| Compound | Symmetry | Case | Method | Remark | Acceptor ionization energy (0/−) [eV] |
|---|---|---|---|---|---|
| Cd3ZnBe2S6 | I-42d | Li on Be's site | ML-r2SCAN with HSE06 band edges | further charges may be stable | 0.5 |